# Machine-learning estimates

Calculations on ZnHgSe₂ [R3m] with ML-r2SCAN+rVV10 shifted to the HSE06 gap yield an optical anisotropy Δn in the long-wavelength limit of 0.082.
Calculations on SrTiV2O8 [C2/m] with ML-r2SCAN shifted to the HSE06 gap yield an optical anisotropy Δn in the long-wavelength limit of 0.061.
Calculations on SnCl₂O₆F₂ [Cm] with ML-r2SCAN+rVV10 shifted to the HSE06 gap yield an optical anisotropy Δn in the long-wavelength limit of 0.129.
Calculations on CeRb₂Br₂Cl₄ [I4/mmm] with ML-r2SCAN+rVV10 shifted to the HSE06 gap yield an optical anisotropy Δn in the long-wavelength limit of 0.048.
Calculations on WMo3S8 [P-6m2] with ML-r2SCAN shifted to the HSE06 gap with spin–orbit coupling yield an optical anisotropy Δn in the long-wavelength limit of 0.83.
With ML-r2SCAN+U shifted to the HSE06 gap, we obtain for GaAlLiF₆ [P312] an optical anisotropy Δn in the long-wavelength limit of 0.0096.
With ML-r2SCAN shifted to the HSE06 gap with spin–orbit coupling, we obtain for C₂H₇AgN₆O [P2₁/c] an optical anisotropy Δn in the long-wavelength limit of 0.252.
With ML-r2SCAN+rVV10 shifted to the HSE06 gap, we obtain for KAgZn2Cl6 [C2/c] an optical anisotropy Δn in the long-wavelength limit of 0.028.
Calculations on NiFe₈MgLi₆O₁₆ [P1] with ML-r2SCAN+U shifted to the HSE06 gap yield an optical anisotropy Δn in the long-wavelength limit of 0.111.
Calculations on BaFrSb [P4/nmm] with ML-r2SCAN+rVV10 shifted to the HSE06 gap yield an optical anisotropy Δn in the long-wavelength limit of 0.052.
Calculations on PbTa₃AsO₁₄SH₆ [R3m] with ML-r2SCAN+U shifted to the HSE06 gap yield an optical anisotropy Δn in the long-wavelength limit of 0.034.
With ML-r2SCAN+U shifted to the HSE06 gap, we obtain for Bi3FeGe4O14 [R-3m] an optical anisotropy Δn in the long-wavelength limit of 0.0201.